Predictions of a model fitted to DFT for known or invented materials (not calculations).

Y3HfSi3Ni3Au12 [Cmmm], (010) surface; ML-RPBE; H adsorption energy (RPBE) 0.12 eV
Y2RuCo [P4/mmm]; ML-DFT (r2SCAN); plasma frequency 4.23 eV
PrBiO3(11-20) surface [R3c], from the bulk band edges; ML-DFT (r2SCAN) (remark: 4f levels left out); VBM depth below vacuum 5.68 eV
SnS2(0001) [P-3m1] on a K2PtS2(011) [Immm] substrate; ML-r2SCAN+rVV10 with HSE06 band edges; valence-band edge of SnS2 above that of K2PtS2 -1.57 eV